Machine-learning estimates, not calculations

Compound & Symmetry & Case & Method & Remark & Result \\
\hline
zinc-blende SiGe & - & Sc_Ge-V_Ge pair, an ordered alloy & estimated HSE06 & - & binding energy for E_F pinned at the valence band's top 0.86 eV \\
cuprite Cu2O & - & nearest-neighbour pair of the H interstitial and the Si_Cu substitutional defect & ML-predicted HSE06 & - & binding energy of the neutral pair 1.25 eV \\
bixbyite Y2O3 & - & extra, interstitial O atom beside a Cl_i interstitial & surrogate HSE06 & - & binding energy (positive if they attract) (between neutral defects) 0.78 eV \\
monoclinic Ga2O3 & - & W in place of one Ga atom paired with a H atom at an interstitial site & ML-predicted HSE06 & - & neutral binding energy 0.11 eV \\
rock-salt MgO & - & nearest-neighbour pair of Sr occupying one Mg site and substitutional Be on the Mg site & ML-estimated HSE06 & - & energy released by the reaction Be_Mg(-1) + Sr_Mg(0) → Be_Mg–Sr_Mg(-1) 0.43 eV \\
Hf0.5Zr0.5O2 in hafnia's polar orthorhombic form, with Hf and Zr in alternate (001) planes & - & Mg_Hf-Sb_Zr complex & surrogate HSE06 & - & binding energy associated with Mg_Hf(-2) + Sb_Zr(+1) → Mg_Hf–Sb_Zr(-1) 0.52 eV \\
wurtzite GaN & P63mc & Be_i-Ga_i complex & ML-HSE06 & shallow levels aren't counted & energy of the +5/+3 transition above the valence band top 1.27 eV \\
θ-Al2O3 & - & interstitial Fe atoms in the 0 charge state & ML-predicted r2SCAN & - & energy barrier for diffusion (excluding formation) 0.15 eV \\